Properties predicted by machine learning for known or invented materials:

We ran ML-r²SCAN+rVV10 on a NiAl(110) contact to WSSe monolayer (S side down) and found that its work of separation without relaxation is 0.65 J/m².
When the junction between GaAs0.375Sb0.625 and In0.25Al0.75As, strained to GaSb (001) is calculated with ML-HSE06 with spin–orbit coupling (remark: this method failed a lab check), the conduction band offset E_c(In0.25Al0.75As) − E_c(GaAs0.375Sb0.625) is 0.38 eV.